Machine-learning estimates, not calculations

formula, symmetry, system, functional, binding energy of the complex for Ba_{Hf}^{-2} + vanadium_{i}^{+3} → (Ba_{Hf}–vanadium_{i})^{+1} (energy cost of separating the pair) [eV]
monoclinic HfO2, #14, Ba-for-Hf substitution next to vanadium at an interstitial site, ML-HSE06, 2.01